Crystal  Theory  Remark  Predicted band gap (tail states excluded) [eV]
Ga–Si–Te–Se glass (7 at.% Ga, 9 at.% Si, 74 at.% Te and 10 at.% Se)  ML-HSE06  a learned potential made the glass  1.4